Surrogate-model predictions

4H-SiC, P substituting for C adjacent to a K interstitial defect / surrogate HSE / pairing energy (energy released on pairing) for Fermi energy at the conduction band edge: -0.02 eV
β-Ga2O3 (C2/m), Ga monovacancy adjacent to a K interstitial defect / ML-predicted HSE (remark: shallow levels aren't counted) / (0/-1) level relative to the valence band maximum: 1.55 eV
HfZrO4 (Pc), B substituting for Hf adjacent to W substituting for Hf, an ordered alloy / ML-predicted HSE (remark: shallow levels aren't counted) / (-1/-2) level relative to the valence band maximum: 4.84 eV
θ-Al2O3 (C2/m), Br substituting for O adjacent to Y substituting for Al / surrogate HSE / pairing energy (energy released on pairing) for Br_O′ + Y_Al^{×} -> (Br_O–Y_Al)′: 0.57 eV